1. SrLaAgGa2 [P4/nmm]: ML-r2SCAN K_0 47.5 GPa
2. ZrSc4Ti5GaIr5 [F-43m]: ML-r2SCAN plasma energy 1.89 eV
3. (100) Li4La2O5 surface [Fdd2]: ML-RPBE ΔE_N (RPBE) 1.56 eV
4. ZnS0.875Se0.125/In0.4375Ga0.5625P on GaAs(001): ML-HSE06+SOC (remark: this method failed a lab check) VBO (ZnS0.875Se0.125 relative to In0.4375Ga0.5625P) -0.75 eV
5. (111) LaAl2BO6 surface [Pnma]: ML-r2SCAN ionization potential (IP) 6.38 eV
6. Hf15Ag2Hg2Sb [P42/m], V_Hf (q = 0), hafnium-rich environment: ML-r2SCAN+rVV10 E_f 2.14 eV
7. potassium hexabromostannate [P4/mnc], at T = 300 K: ML-r2SCAN+rVV10 phonon thermal conductivity of the isotopically pure crystal 0.40 W m-1 K-1
8. CoPt3Cu2 [Cmmm]: ML-vdW-DF-cx predicted E_gap 0.00 eV